At the ML-RPBE level, NaSbSe2(10-17) surface (No. 166) shows a RPBE ΔE_ads(*O) of 1.7 eV.
According to an ML model of the study of adsorption in HSE06 (starting from r²SCAN's structures), chalcopyrite magnesium germanium diphosphide(101) surface has an E_ads of CO (HSE06) of -0.7 eV.
At the ML model of the study of adsorption in HSE06+D4 (starting from r²SCAN's structures) level, the (111) surface of LaIr3 (Pm-3m) shows a ΔE_Cl* (HSE06+D4) of -2.1 eV.
According to ML-r2SCAN, the (0001) surface of scandium hafnium selenide ScHf2Se3 (No. 164) has an E_ads(H) from r2SCAN of -0.9 eV.
At the ML-RPBE level, the (211) surface of Co-Mg compound CoMg2 (No. 225) shows a ΔE_ads(CO) at the RPBE level of -1.7 eV.
At the ML-RPBE level, the (100) surface of Mg-Rh-Zn compound MgRh4Zn8 (No. 139) shows a ΔE_ads(OH) at the RPBE level of -0.5 eV.
At the ML model of the study of adsorption in HSE06 (starting from r²SCAN's structures) level, the (112) surface of Ni-Mn-Au compound Ni2MnAu (No. 139) shows a hybrid-DFT (HSE06) adsorption energy for *S of -1.9 eV.
At the ML-RPBE level, the (001) surface of RhIrSi (Pnma) shows a ΔE_ads(OH) at the RPBE level of -0.1 eV.
According to an ML model of the study of adsorption in HSE06 (starting from r²SCAN's structures), MgCa3GeSi(120) surface (No. 31) has a hybrid-DFT (HSE06) adsorption energy for *H of -0.6 eV.
According to ML-RPBE, the (0001) surface of cesium silver arsenide Cs4AgAs2 (No. 166) has a RPBE ΔE_ads(*C) of 4.1 eV.
At the ML-BEEF-vdW, on RPBE's structures level, the (0001) surface of tantalum molybdenum carbide Ta4MoC4 (No. 156) shows an adsorption energy ΔE_H calculated with the BEEF-vdW functional of -0.8 eV.
At the ML-RPBE level, the (0001) surface of Zr-In compound Zr3In (No. 166) shows a RPBE ΔE_ads(*H) of -1.1 eV.
At the ML-RPBE level, the (0001) surface of bismuth nickel palladium sulfide Bi2NiPd4S4 (No. 156) shows a ΔE_ads(OH) at the RPBE level of 0.7 eV.
At the ML-r2SCAN level, the (112) surface of Zn8Te (I4/mmm) shows an OOH adsorption energy (r2SCAN) of 3.5 eV.
According to ML-RPBE, the (102) surface of MgCdZn2Se4 (I-42m) has a ΔE_ads(CO) at the RPBE level of -0.3 eV.
At the ML-r2SCAN level, the (101) surface of LaOGa (Pnma) shows a CH3 adsorption energy (r2SCAN) of 0.3 eV.
At the ML model of the study of adsorption in HSE06 (starting from r²SCAN's structures) level, the (110) surface of ScRh2Si (Pnma) shows an E_ads of CO (HSE06) of -2.1 eV.
At the ML-RPBE level, holmium digermanate pyrochlore(100) surface shows a RPBE ΔE_ads(*C) of 3.9 eV.
At the ML model of the study of adsorption in HSE06+D4 (starting from r²SCAN's structures) level, the (111) surface of Si10GeB3 (Fm-3m) shows a ΔE_H* (HSE06+D4) of -0.9 eV.
According to an ML model of the study of adsorption in HSE06 (starting from r²SCAN's structures), the (110) surface of Cs2MgSnSe4 (I-42m) has an E_ads of OH (HSE06) of 1.3 eV.
At the ML-RPBE level, Te10Pt3Rh2(11-1) surface (No. 10) shows a ΔE_ads(OH) at the RPBE level of 0.7 eV.
At the ML-r2SCAN level, platinum monogermanide(10-10) surface (No. 152) shows an E_ads(C) from r2SCAN of 3.7 eV.
At the ML-RPBE level, YSc2Co2NiGe6(101) surface (No. 55) shows a RPBE ΔE_ads(*H) of -0.5 eV.
According to an ML model of the study of adsorption in HSE06 (starting from r²SCAN's structures), the (010) surface of Ga-Sn-Au compound GaSnAu10 (No. 25) has an E_ads of COOH (HSE06) of -0.2 eV.